monoclinic Tl2InYTe4 (P2/m) / ML-DFT-HSE06 / predicted E_gap: 0.00 eV
tetragonal La2YHf2Ta4Ti2Ge6 (P4mm) / ML-r²SCAN, quasi-harmonic to first order / direction-averaged linear expansion coefficient α_L(300 K) computed with the r2SCAN functional: 7.9 10⁻⁶/K
monoclinic Tb3Ga5S12 (P2_1/m), (001) facet / ML-DFT-r2SCAN / surface energy σ: 0.45 J/m²
triclinic C12H14N2O4SZn (P-1) / ML-DFT-HSE06 / predicted E_gap: 3.89 eV